(001) Co7 Ir3 surface [P4/mmm, tetragonal] by ML-r2SCAN -> surface energy 2.56 J/m²